{"compound": "LaSeI", "space_group": "Pbca", "system": "at 300 K", "method": "ML-r²SCAN+rVV10", "isotopically pure lattice thermal conductivity [W/(m K)]": 1.0}
{"compound": "TiGa7Sb8", "space_group": "No. 216", "method": "ML-r2SCAN", "ΔHf [eV/atom]": -0.1}
{"compound": "amorphous Hf32Ni31La20Sr17 oxide", "method": "ML-r²SCAN+rVV10", "remark": "a learned potential made the glass", "E [GPa]": 94}
{"compound": "Ba3Am3Hf8Zn4O11", "space_group": "No. 74", "method": "ML-r²SCAN, quasi-harmonic to first order", "r2SCAN-calculated average linear thermal expansivity at T = 300 K [ppm/°C]": 9}
{"compound": "Ca2SbN3(110) surface", "space_group": "No. 36", "system": "from the bulk band edges", "method": "ML-HSE06", "VBM depth below vacuum [eV]": 4.6}
{"compound": "amorphous Zn52Hf32Mg16 oxide", "method": "ML-r²SCAN+rVV10", "remark": "a learned potential made the glass", "energy of formation ΔEf [eV/atom]": -2.6}
{"compound": "MgNiPdO", "space_group": "No. 216", "method": "ML-r2SCAN", "plasma frequency [eV]": 3.5}
{"compound": "amorphous Ga61Sn39 oxide", "method": "ML-r²SCAN+rVV10", "remark": "a learned potential made the glass", "energy of formation ΔEf [eV/atom]": -1.9}
{"compound": "PtSe2", "space_group": "No. 62", "method": "ML-r²SCAN+rVV10", "plasma frequency [eV]": 1.1}
{"compound": "β-AlGaO3/β-Al1.5In0.5O3 on β-Al0.5Ga1.5O3(−201)", "method": "an ML model of a dielectric-dependent hybrid with spin–orbit coupling", "remark": "this method failed a lab check", "electron barrier from β-AlGaO3 into β-Al1.5In0.5O3 [eV]": 0.1}
{"compound": "Ti2ReAl3", "space_group": "No. 194", "method": "ML-r2SCAN", "incompressibility [GPa]": 154}
{"compound": "SHfO3", "space_group": "No. 161", "method": "ML-GW (G0W0 from r²SCAN)", "predicted E_gap [eV]": 5.5}
{"compound": "Be3SiNS2Br3", "space_group": "No. 24", "method": "ML-r²SCAN+rVV10", "predicted E_gap [eV]": 3.8}
{"compound": "Pd6Tl2H(101) surface", "space_group": "No. 123", "method": "ML-r2SCAN", "work function Φ [eV]": 4.5}
{"compound": "orthorhombic Ag2SeO4(001)/trigonal Te(10-10) heterojunction", "method": "ML-r²SCAN+rVV10 with HSE06 band edges", "hole barrier from Ag2SeO4 into Te [eV]": -1.5}
{"compound": "ZnCd7Si8As12P4", "space_group": "No. 31", "method": "ML-r2SCAN", "shear modulus μ [GPa]": 36}